crystal, method, remark, electron Schottky barrier [eV]
MoNi4/H-terminated diamond(001), ML-r²SCAN with HSE06 band edges, this method failed a lab check, 4.83